Neural-network predictions for real and hypothetical materials

ML-r2SCAN run on Cu9Au5 in #166 finished: predicted energy band gap = 0.0 eV
ML-r2SCAN run on SmCdGe in #189 finished: bulk modulus K = 76 GPa
ML-r2SCAN run on HfSi2 on ZnO(000-1) finished: interfacial energy per unit area (γ_int) = -3.1 J/m2
ML-HSE06+SOC run on AlAs1−xSbx (x = 0.25)/GaAs1−xSbx (x = 0.25) interface, strained to InP (001) (remark: this method failed a lab check) finished: conduction band offset of GaAs0.75Sb0.25 with respect to AlAs0.75Sb0.25 = -0.4 eV